Approximate values: calculated results with some random noise added.

This section concerns Sb in place of As or P at the interface of In0.5Al0.5As on InP(001) (1.43×10¹⁴ per cm²), whose site energy w.r.t. the main interface site (substituting for P, 4th InP atomic layer) in approximate r2SCAN meta-GGA is 0.01 eV.
Approximate r2SCAN meta-GGA puts the interfacial segregation energy relative to bulk Si₀.₅Ge₀.₅ for Sb incorporated on Ge or Si sites at the boundary between the Si₀.₅Ge₀.₅ layer and the underlying Si(001) (incorporated dose: 1.69x10^14 at/cm2) (remark: the alloy is an ordered stand-in) at -0.10 eV.
What does approximate r2SCAN meta-GGA give for the (2-/4-) charge transition level above the VBM of Ga on Hf's site next to Y on Zr's site in HfZrO4 (Pc, an ordered alloy) (remark: Ga_Hf–Y_Zr(-4) can rearrange into a lower defect; some electrons of Ga_Hf–Y_Zr(-4) may be the host's own; the host may rearrange around Ga_Hf–Y_Zr(-4))? about 4.40 eV.
In this work, the lowest site segregation energy ΔE_seg for Al with In in solid solution (700 K) at the approximate r2SCAN meta-GGA level is -0.91 eV.
The approximate r2SCAN+rVV10 with HSE06 band edges value of the φ_Bp for the Y₂C(0001) [R3̄m]/Bi₂Te₃(0001) [R3̄m] contact (remark: this method failed a lab check: a barrier's change between two metals on one substrate) is 1.4 eV.
System: a vertical ScOBr/MoSe₂ heterostructure of monolayers; functional: approximate r2SCAN+rVV10 with HSE06 band edges; conduction-band offset (ScOBr minus MoSe₂): 0.66 eV.
Q: What is the approximate r2SCAN meta-GGA rigid work of separation for the largely disordered MgPt/a-Al₂O₃ interface, with 4.5 interfacial O atoms per nm² (remark: a learned potential made the glass)? A: about 3.46 J m⁻².
Here the metastable (2+/+) charge transition level below the CBM for a nearest-neighbor Si_Al–Zr_Al pair in α-Al₂O₃ (R3̄c) is given by approximate HSE06 hybrid DFT as about 2.54 eV.
As for a vertical HfNI/HfS₂ heterostructure of monolayers (remark: this method failed a lab check: barrier for holes), the valence-band offset (HfS₂ minus HfNI) with approximate r2SCAN+rVV10 with HSE06 band edges comes out at -1.33 eV.
In approximate HSE06 hybrid DFT, the association energy (Fermi energy at the valence band edge, energy released on pairing) associated with a nearest-neighbor Sn_Ga–Sn_In pair in ZnGaInO₄ (P2/m, ordered arrangement of the alloy atoms) is about -0.8 eV.
Density functional theory with approximate r2SCAN (VASP, relaxed) puts the electron Schottky barrier shift Δφ_Bn for a-Ti₀.₅₀Si₀.₅₀/Si (wide contact sample 7, dopant: B_Si, plane 4, site 8, NN: 4 Si) at 0.35 eV.
Density functional theory with approximate HSE06 + spin-orbit coupling puts the conduction-band offset (Al₀.₀₆₂₅Ga₀.₉₃₇₅As₀.₄₃₇₅Sb₀.₅₆₂₅ minus Al₀.₇₅Ga₀.₂₅As₀.₅₆₂₅Sb₀.₄₃₇₅) for Al0.75Ga0.25As0.5625Sb0.4375/Al0.0625Ga0.9375As0.4375Sb0.5625 on InP(001) at -0.18 eV.
The approximate r2SCAN meta-GGA data give the energy of an interstitial in bulk Si relative to the main interface site for interstitial Cl at the GaP/Si(001) interface (incorporated dose: 1.69x10^14 at/cm2) as about 0.06 eV.
Our approximate HSE06 hybrid DFT estimate of the interfacial segregation energy relative to bulk In₀.₅Ga₀.₅As for Se in place of As or P at the interface of In0.5Ga0.5As on InP(001) (1.43×10¹⁴ per cm²) is about 0.0 eV.
Note that the approximate r2SCAN meta-GGA lowest obtained energy ΔE_min at 5.91 Å defect spacing and charge +2, measured from the closest-pair configuration for Se on P's site next to Se on P's site in zinc-blende InP (F-43m) is about -0.03 eV.
Method: approximate r2SCAN+rVV10 with HSE06 band edges; property: valence-band offset (TaVO₅ minus LiCl); structure: Pnma TaVO5(100) on Fm-3m LiCl(100); value: -2.14 eV.
The table lists the approximate r2SCAN with HSE06 band edges φ_Bp for Pb deposited on ZnS(110) (remark: this method failed a lab check: a barrier's change between two contacts on one III–V crystal; this method failed a lab check: a barrier's change between two nitrides or other such compounds on Si or Ge) as about 2.12 eV.
